Surrogate-model predictions

## trigonal CaCd$_{2}$P$_{2}$ (0001)/monoclinic ZrSe$_{3}$ (001)
ML-predicted r²SCAN+rVV10 results
work of separation: 0.53 J/m²

## Fm-3m SnF3(111) on R-3m B6As(0001)
ML-predicted r²SCAN+rVV10 results
work of separation: 1.89 J/m²

## tetragonal TaTe$_{4}$ (110)/monoclinic MgV$_{2}$O$_{6}$ (10$\bar{1}$)
ML-predicted r²SCAN+rVV10 results
remark: this method failed a lab check: work of separation
work of separation: 0.34 J/m²

## tetragonal CrO$_{2}$ (100)/cubic Pd$_{13}$Te$_{3}$ (100)
ML-predicted r²SCAN+rVV10 results
work of separation: 1.64 J/m²

## cubic Th (110)/tetragonal BaTiO$_{3}$ (110)
ML-predicted r²SCAN+rVV10 results
remark: this method failed a lab check: work of separation
work of separation: 2.24 J/m²

## cubic CuI (110)/cubic GaSb (110)
ML-predicted r²SCAN+rVV10 results
work of separation: 0.79 J/m²

## I4/mmm MoSi2(001) on C2/m Sr2Ru3O10(100)
ML-predicted r²SCAN+rVV10 results
work of separation: 2.56 J/m²

## monoclinic Al$_{2}$O$_{3}$ (100)/cubic Cu$_{3}$TaSe$_{4}$ (100)
ML-predicted r²SCAN+rVV10 results
work of separation: 0.53 J/m²